Machine-learning estimates, not calculations

{"formula": "cubic strontium sulfide (100) on rhombohedral cadmium cyanamide (11-20)", "xc": "surrogate r2SCAN+rVV10", "work of separation [J/m²]": 0.64}
{"formula": "P6/mmm YGa2(0001) on Fm-3m PbSe(111)", "xc": "surrogate r2SCAN+rVV10", "remark": "this method failed a lab check: work of separation", "work of separation [J/m²]": 2.15}
{"formula": "orthorhombic Ag3Sn (100) on cubic aluminum phosphide (110)", "xc": "surrogate r2SCAN+rVV10", "remark": "this method failed a lab check: work of separation", "work of separation [J/m²]": 0.88}
{"formula": "hexagonal Ti2GaN (0001) on cubic lithium (110)", "xc": "surrogate r2SCAN+rVV10", "work of separation [J/m²]": 2.25}
{"formula": "hexagonal zinc (0001) on orthorhombic antimony selenide (100)", "xc": "surrogate r2SCAN+rVV10", "remark": "this method failed a lab check: work of separation", "work of separation [J/m²]": 0.36}
{"formula": "cubic CuAu3 (110) on cubic potassium hexachloroplatinate (110)", "xc": "surrogate r2SCAN+rVV10", "remark": "this method failed a lab check: work of separation", "work of separation [J/m²]": 0.61}
{"formula": "cubic lithium antimonide (110) on cubic Ca3PN (110)", "xc": "surrogate r2SCAN+rVV10", "work of separation [J/m²]": 0.84}
{"formula": "Pmmn Ag3Sn(100) on P63/mmc MoTe2(0001)", "xc": "surrogate r2SCAN+rVV10", "remark": "this method failed a lab check: work of separation", "work of separation [J/m²]": 0.62}